Task: estimate the ML model of a learned potential result for amorphous Ta-La-Y-O (cation ratio Ta:La:Y = 38:36:26).
Answer: mass density (ρ) 6.09 g/cm^3

Task: estimate the ML model of a learned potential result for amorphous Ta43Si40Y17 oxynitride with 18% N.
Answer: mass density (ρ) 5.37 g/cm^3

Q: What does an ML model of a learned potential give for amorphous arsenic-tellurium-selenium (48 at.% As, 34 at.% Te and 18 at.% Se)?
A: The mass density (ρ) is 4.96 g/cm^3.

Task: estimate the ML model of a learned potential result for amorphous As67Mg17Al8La8 oxide.
Answer: mass density (ρ) 3.78 g/cm^3

Task: estimate the ML model of a learned potential result for amorphous Si-La-Mg-O (cation ratio Si:La:Mg = 70:16:14).
Answer: mass density (ρ) 3.04 g/cm^3

Task: estimate the ML model of a learned potential result for amorphous Ta12.1Si11.8Sc9.8O61.6N4.6.
Answer: mass density (ρ) 4.80 g/cm^3

Task: estimate the ML model of a learned potential result for amorphous silicon-sulfur (35 at.% Si and 65 at.% S).
Answer: mass density (ρ) 1.79 g/cm^3

Q: What does an ML model of a learned potential give for amorphous Al55As39Sc6 oxide?
A: The mass density (ρ) is 3.35 g/cm^3.

Q: What does an ML model of a learned potential give for amorphous Al/Ta-doped La2O3 (15 cation % Al and 8 cation % Ta)?
A: The mass density (ρ) is 5.88 g/cm^3.

Task: estimate the ML model of a learned potential result for amorphous Si-Al-Y-O (cation ratio Si:Al:Y = 71:18:11).
Answer: mass density (ρ) 2.57 g/cm^3

Q: What does an ML model of a learned potential give for amorphous Ga22.1Sc8.4Ta7.6O56.4N5.6?
A: The mass density (ρ) is 5.15 g/cm^3.

Task: estimate the ML model of a learned potential result for amorphous Y-Si-Sr-O (cation ratio Y:Si:Sr = 43:34:23).
Answer: mass density (ρ) 4.19 g/cm^3

Q: What does an ML model of a learned potential give for amorphous La-Al-Sr-Si-O (cation ratio La:Al:Sr:Si = 68:19:8:5)?
A: The mass density (ρ) is 5.34 g/cm^3.

Q: What does an ML model of a learned potential give for amorphous Al/Ti-doped SiO2 (16 cation % Al and 8 cation % Ti)?
A: The mass density (ρ) is 2.27 g/cm^3.

Task: estimate the ML model of a learned potential result for amorphous Si35Y35Sr30 oxynitride with 23% N.
Answer: mass density (ρ) 4.19 g/cm^3

Task: estimate the ML model of a learned potential result for amorphous arsenic-antimony-tellurium-selenium (22 at.% As, 12 at.% Sb, 24 at.% Te and 42 at.% Se).
Answer: mass density (ρ) 4.94 g/cm^3

Q: What does an ML model of a learned potential give for amorphous Si-Mg-Al-O (cation ratio Si:Mg:Al = 38:36:26)?
A: The mass density (ρ) is 2.64 g/cm^3.

Task: estimate the ML model of a learned potential result for amorphous germanium-silicon-sulfur (18 at.% Ge, 11 at.% Si and 71 at.% S).
Answer: mass density (ρ) 2.02 g/cm^3

Q: What does an ML model of a learned potential give for amorphous Al19.8Si19O48.4N12.9?
A: The mass density (ρ) is 2.72 g/cm^3.

Q: What does an ML model of a learned potential give for amorphous silicon-arsenic-antimony-sulfur (8 at.% Si, 34 at.% As, 16 at.% Sb and 42 at.% S)?
A: The mass density (ρ) is 3.55 g/cm^3.

Task: estimate the ML model of a learned potential result for amorphous Al61Si30Hf9 oxide.
Answer: mass density (ρ) 3.13 g/cm^3

Task: estimate the ML model of a learned potential result for amorphous La24.6Si10.1Al5.7O47.7N11.9.
Answer: mass density (ρ) 5.19 g/cm^3

Q: What does an ML model of a learned potential give for amorphous germanium-arsenic-tellurium-selenium (13 at.% Ge, 24 at.% As, 55 at.% Te and 8 at.% Se)?
A: The mass density (ρ) is 5.16 g/cm^3.

Task: estimate the ML model of a learned potential result for amorphous Ge46Te54.
Answer: mass density (ρ) 5.47 g/cm^3

Q: What does an ML model of a learned potential give for amorphous germanium-phosphorus-tellurium-selenium (22 at.% Ge, 14 at.% P, 32 at.% Te and 32 at.% Se)?
A: The mass density (ρ) is 4.58 g/cm^3.

Task: estimate the ML model of a learned potential result for amorphous gallium-germanium-sulfur (20 at.% Ga, 21 at.% Ge and 59 at.% S).
Answer: mass density (ρ) 3.26 g/cm^3

Q: What does an ML model of a learned potential give for amorphous Ga41Sc24Sr22Ti13 oxide?
A: The mass density (ρ) is 4.19 g/cm^3.

Task: estimate the ML model of a learned potential result for amorphous Si23.3La13.2Sr3.6O39.5N20.4.
Answer: mass density (ρ) 4.33 g/cm^3

Q: What does an ML model of a learned potential give for amorphous Si48Mg29La14Al9 oxide?
A: The mass density (ρ) is 3.23 g/cm^3.

Task: estimate the ML model of a learned potential result for amorphous chromium-silicon-tellurium-selenium (7 at.% Cr, 38 at.% Si, 10 at.% Te and 45 at.% Se).
Answer: mass density (ρ) 3.35 g/cm^3

Q: What does an ML model of a learned potential give for amorphous Y-Si-O (cation ratio Y:Si = 71:29)?
A: The mass density (ρ) is 4.49 g/cm^3.

Task: estimate the ML model of a learned potential result for amorphous gallium-germanium-tellurium-sulfur (9 at.% Ga, 30 at.% Ge, 16 at.% Te and 45 at.% S).
Answer: mass density (ρ) 3.80 g/cm^3